Compound	Symmetry	Theory	Elastic modulus c66 [GPa]
C₅H₅ICuN₂O₃	C2/c, No. 15	ML-r²SCAN+rVV10	8.6